Values estimated by a neural network for known or invented materials (not simulated directly).

compound  space group  system  functional  remark  result
γ-Ni  -  dilute Pt impurity  ML-r2SCAN meta-GGA  -  solution energy E<sub>sol</sub> (elemental solute reference) -0.13 eV
BaCrH<sub>6</sub>Na  #216  -  ML-r2SCAN meta-GGA  -  electron band mass 1.04 m_0
amorphous As<sub>18</sub>Ge<sub>17</sub>Se<sub>65</sub>  -  -  ML-r²SCAN+rVV10  a learned potential made the glass  Young's modulus 14.2 GPa
monolayer PbI<sub>2</sub> on a Sn(100) electrode  -  -  ML-r²SCAN+rVV10 with HSE06 band edges  this method failed a lab check  n-type barrier height -0.06 eV